Estimates for ideal, clean interfaces

## Ibam Ti6Ge5(010) on Fd-3m HfW2(110)
estimated r²SCAN+rVV10 results
work of separation: 4.97 J/m²

## ThTe(100)/AgLaOS(102)
estimated r²SCAN+rVV10 results
remark: this method failed a lab check: work of separation
work of separation: 2.56 J/m²